Surrogate-model predictions

crystal	space group	case	method	remark	result
4H-SiC	-	complex formed by Zn at the C position and Ga at the Si position	ML-HSE06 hybrid DFT	shallow levels aren't counted	ε(0/-1) − E_v 1.37 eV
β-Si3N4	-	complex formed by a vacancy on the Si sublattice and Li at the Si position	ML-estimated HSE06 hybrid DFT	shallow levels aren't counted	ε(-6/-7) − E_v 4.26 eV
low quartz (SiO2)	-	complex formed by F in an interstitial position and a vacancy on the Si sublattice	ML-HSE06 hybrid DFT	shallow levels aren't counted	ε(-1/-3) − E_v 5.03 eV
ZnSe	-	complex formed by Cl in an interstitial position and Be at the Zn position	ML-estimated HSE06 hybrid DFT	shallow levels aren't counted	ε(+1/0) − E_v 0.7 eV
monoclinic HfO2	-	complex formed by I at the O position and Ba at the Hf position	ML-estimated HSE06 hybrid DFT	shallow levels aren't counted	ε(+1/-1) − E_v 1.93 eV
anatase TiO2	I41/amd	Al on Ti's site next to Be on Ti's site	estimated HSE06 hybrid DFT	shallow levels aren't counted	ε(-1/-3) − E_v 1.48 eV
zinc-blende Si0.5Ge0.5	-	complex formed by Fe in an interstitial position and B at the Ge position, ordered mixed crystal	ML-estimated HSE06 hybrid DFT	shallow levels aren't counted	ε(0/-1) − E_v 0.92 eV
GaAs	-	complex formed by Si at the Ga position and F at the As position	ML-estimated HSE06 hybrid DFT	shallow levels aren't counted	ε(+3/+1) − E_v 0.33 eV
monoclinic ZrO2	-	complex formed by N at the O position and As at the Zr position	surrogate HSE06 hybrid DFT	shallow levels aren't counted	ε(+2/0) − E_v 1.75 eV
GaN	-	complex formed by Mn at the Ga position and Ge at the Ga position	ML-HSE06 hybrid DFT	shallow levels aren't counted	ε(+2/+1) − E_v 0.41 eV
wurtzite AlN	P63mc	As on N's site next to a vacancy of Al	surrogate HSE06 hybrid DFT	shallow levels aren't counted	ε(+3/+2) − E_v 1.22 eV
rhombohedral AlLaO3	#167	complex formed by Mo at the Al position and Be at the Al position	estimated HSE06 hybrid DFT	shallow levels aren't counted	ε(+1/0) − E_v 3.11 eV
Si	-	complex formed by Mn in an interstitial position and substitutional Bi	ML-predicted HSE06 hybrid DFT	shallow levels aren't counted	ε(+2/+1) − E_v 0.63 eV
ZnO	-	complex formed by Se at the O position and Fe at the Zn position	estimated HSE06 hybrid DFT	shallow levels aren't counted	ε(+2/+1) − E_v 0.22 eV
β-Ga2O3	#12	complex formed by P at the Ga position and C at the O position	ML-predicted HSE06 hybrid DFT	shallow levels aren't counted	ε(+2/+1) − E_v 2.69 eV
zircon-type ZrSiO4	-	complex formed by Mg at the Si position and Cu at the Zr position	surrogate HSE06 hybrid DFT	shallow levels aren't counted	ε(-1/-2) − E_v 1.95 eV
hexagonal BN	-	complex formed by Na in an interstitial position and Hf at the B position	ML-predicted HSE06 hybrid DFT	shallow levels aren't counted	ε(+1/0) − E_v 3.16 eV
α-SnO	#129	complex formed by Zn at the Sn position and Ta at the Sn position	ML-HSE06 hybrid DFT	shallow levels aren't counted	ε(+1/0) − E_v 0.13 eV
α-CaF2	-	complex formed by Y at the Ca position and C at the F position	ML-HSE06 hybrid DFT	shallow levels aren't counted	ε(+1/0) − E_v 4.5 eV
cubic Y2O3	Ia-3	interstitial Be next to interstitial Co	ML-predicted HSE06 hybrid DFT	shallow levels aren't counted	ε(+5/+4) − E_v 0.49 eV
ordered Hf0.5Zr0.5O2	#7	complex formed by a vacancy on the Zr sublattice and La at the Hf position, ordered mixed crystal	ML-predicted HSE06 hybrid DFT	shallow levels aren't counted	ε(-3/-5) − E_v 2.28 eV
CuAu-I ordered In0.5Ga0.5As	-	complex formed by Hf at the In position and Cu at the In position, ordered mixed crystal	surrogate HSE06 hybrid DFT	shallow levels aren't counted	ε(0/-1) − E_v 0.07 eV
Ge	-	complex formed by Li in an interstitial position and substitutional O	ML-HSE06 hybrid DFT	shallow levels aren't counted	ε(+1/0) − E_v 0.41 eV
alpha-Al2O3	-	complex formed by Cu in an interstitial position and La at the Al position	ML-HSE06 hybrid DFT	shallow levels aren't counted	ε(+3/+2) − E_v 0.93 eV
2H-WSe2	#194	complex formed by H in an interstitial position and Si at the W position	estimated HSE06 hybrid DFT	shallow levels aren't counted	ε(0/-1) − E_v 0.13 eV
cubic BAs	#216	complex formed by Sb at the B position and Ag at the B position	surrogate HSE06 hybrid DFT	shallow levels aren't counted	ε(+1/0) − E_v 0.62 eV